ML estimates for known or invented materials:

At the ML model of the study of adsorption in HSE06+D4 (starting from r2SCAN's structures) level, the Sc2Ba3P4(001) surface (space group C2/c) shows an E_ads of CO (HSE06+D4) of -0.84 eV. At the ML-r2SCAN meta-GGA level, Co2RuZnN (space group P4/mmm) shows an unscreened plasma frequency of 3.11 eV. At the ML-r2SCAN with HSE06 band edges level, Mg on Ga's site in Ga7AlAs8 (space group F-43m) (remark: further charges may be stable) shows a donor level (0/+) above Ev of 0.01 eV. At the ML-r2SCAN+rVV10 with HSE06 band edges level, the potassium tetrachloropalladate(II) (001)/OsAl2(001) heterojunction shows a valence-band offset (K2PdCl4 minus OsAl2) of -2.31 eV. At the ML-HSE06 hybrid DFT level, GaPd3P (space group Pmc2_1) shows a predicted E_gap of 0.00 eV. According to ML-r2SCAN meta-GGA, an isolated Pd solute atom in elemental silver (space group Fm-3m) has an enthalpy of dissolution of the solute from its elemental form of -0.22 eV. According to ML-r2SCAN meta-GGA, the (110) surface of C4H8AgNO4S2 (space group P21/c) (from the bulk band edges) has a VBM depth below vacuum of 5.49 eV. According to ML-r2SCAN meta-GGA, Lu6CaSr2O12 (space group Pnma) (evaluated at temperature T = 300 K) has an isotope-pure lattice thermal conductivity (LTC) of 3.22 W/m·K. According to an ML model of a dielectric-dependent hybrid + SOC, La0.5Bi0.5ScO3/SrHf0.5Ti0.5O3, strained to PbHfO3 (001) (remark: this method failed a lab check) has a valence-band offset (La0.5Bi0.5ScO3 minus SrHf0.5Ti0.5O3) of 0.73 eV. According to ML-r2SCAN+rVV10, the single-layer arsenene/copper(111) interface has an energy per unit area to separate the interface into unrelaxed slabs of 1.22 J m⁻². At the ML-r2SCAN+rVV10 level, tantalum disilicide (0001) (C40 structure) with a cobalt(0001) overlayer (remark: this method failed a lab check) shows a work of separation of 4.69 J m⁻². According to ML-r2SCAN meta-GGA, Cu2RbPSe4 (space group P3_121) has an ion-clamped dielectric constant of 7.39. According to ML-r2SCAN with HSE06 band edges, the point defect Al_{i} in WTaAlO7 (space group P2_1/c) (Δμ at the growth limit of lowest defect ΔHf) (remark: further charges may be stable) has a defect formation energy at mid-gap of -1.96 eV. According to ML-r2SCAN+rVV10, the Ir3Ta2Mg(111) surface (space group P4/mmm) has a surface energy σ of 2.59 J m⁻². According to ML-r2SCAN+rVV10, the Mo3Te4(11-20)/barium hydride (100) interface (remark: this method failed a lab check) has a work of separation of 0.74 J m⁻². According to ML-r2SCAN+U, RbNpV2O8 (space group P-6m2) (at 300 K) has an isotope-pure lattice thermal conductivity (LTC) of 1.48 W/m·K.